Estimates, from a fitted model

Table. ML-estimated band gap [electron-volts].
hexagonal Y$_{3}$AgGeO$_{7}$ (P6$_{3}$) 4.06
cadmium mercury selenide Cd$_{2}$HgSe$_{3}$ 0.88
La11.95Ce0.05PO20 5.26
Ge2Te 0.56
Nb$_{0.74}$Sb$_{0.26}$S$_{2}$ 0.88
Cs$_{3}$Cr$_{15}$V$_{5}$Se$_{17}$S$_{6}$ 0.66
Na2TeCl6 2.74
BaNiIr$_{2}$SeF$_{13}$ 2.76
rhombohedral CuBiP$_{2}$S$_{6}$ (R$\bar{3}$) 1.50
NiC$_{2}$(ON)$_{2}$ 3.43
orthorhombic CoBrO (Pmmn) 2.50
CrB$_{1.75}$Al$_{0.25}$Pb$_{6}$O$_{12}$ 2.06
GaFeTeO$_{6}$ 2.60
tetragonal zinc manganese gallium selenide Zn$_{0.06}$Mn$_{0.94}$Ga$_{2}$Se$_{4}$ (I$\bar{4}$) 2.57
aluminum sulfide Al$_{4}$S$_{3}$ 1.85
Sr1.94Ba0.06GaNbO6 3.77